Surrogate-model predictions

compound, functional, remark, work of separation [J/m²]
rhombohedral Al4C3 (0001) with a bcc Li (111) overlayer, ML-estimated r²SCAN+rVV10, this method failed a lab check: work of separation, 0.99
Fe(110) on ZrC(001) (rock salt structure), ML-estimated r²SCAN+rVV10, "this method has passed no lab check, and failed one on pairs that react", 3.16
hexagonal Zr (10-11) with an orthorhombic MoP2 (010) overlayer, ML-estimated r²SCAN+rVV10, -, 3.84
Nb (110) deposited on ZnO (10−10), ML-estimated r²SCAN+rVV10, this method failed a lab check: a work of adhesion's change between two substrates, 2.57
tetragonal NbPd3 (001) with an orthorhombic ScGe (001) overlayer, ML-estimated r²SCAN+rVV10, -, 3.36
tetragonal BiOCl (001) with a tetragonal CdZnTe2 (001) [zincblende (100)] overlayer, ML-estimated r²SCAN+rVV10, -, 0.21
Pmn21 Cu2ZnSiS4(010) on Immm Li2PdO2(001), ML-estimated r²SCAN+rVV10, -, 0.41
marcasite-type NiSb2 (101) with a cubic TiRu (100) overlayer, ML-estimated r²SCAN+rVV10, -, 2.83
P4/nmm LaSF(001) on Fm-3m AgCl(100), ML-estimated r²SCAN+rVV10, -, 0.88
cubic NaBr (100) with a L12 ThRh3 (100) overlayer, ML-estimated r²SCAN+rVV10, this method failed a lab check: work of separation, 0.8
fcc Pt (111) with a tetragonal NbPd3 (112) overlayer, ML-estimated r²SCAN+rVV10, -, 4.9
ε-GaSe (0001) with a Heusler Co2FeSi (111) overlayer, ML-estimated r²SCAN+rVV10, this method failed a lab check: work of separation, 1.11
I4/mcm Fe2B(001) on Fm-3m ZrB12(100), ML-estimated r²SCAN+rVV10, -, 4.86
R-3m BaNiF6(11-20) on F-43m AlAs(110), ML-estimated r²SCAN+rVV10, -, 2.14
P-3m1 HfTe2(0001) on Pnma Nb2C(100), ML-estimated r²SCAN+rVV10, -, 1.66
tetragonal MoO2 (100) with a cubic ScPt3 (111) overlayer, ML-estimated r²SCAN+rVV10, -, 2.11
tetragonal BaWO4 (112) with a cubic YMg (100) overlayer, ML-estimated r²SCAN+rVV10, this method failed a lab check: work of separation, 1.68
α-Pt2Si (112) with a monoclinic Pd7Se2 (001) overlayer, ML-estimated r²SCAN+rVV10, -, 2.86
Ce (001) deposited on LaAlO3 (10−10), ML-estimated r²SCAN+rVV10, this method failed a lab check: a work of adhesion's change between two substrates, 1.55
trigonal SiO2 (10-10) with a cubic Ir (111) overlayer, ML-estimated r²SCAN+rVV10, this method failed a lab check: work of separation, 2.66
spinel MgSc2S4 (110) with a rhombohedral ZnTiO3 (10-14) overlayer, ML-estimated r²SCAN+rVV10, -, 1.3
Pbcn Mo2C(101) on P6/mmm NdGa2(0001), ML-estimated r²SCAN+rVV10, -, 3.46
Fe (110) deposited on LaInO3 (010), ML-estimated r²SCAN+rVV10, this method failed a lab check: a work of adhesion's change between two substrates, 2.44
trigonal BaMg2Sb2 (10-11) with a hexagonal YB2 (10-11) overlayer, ML-estimated r²SCAN+rVV10, this method failed a lab check: work of separation, 1.09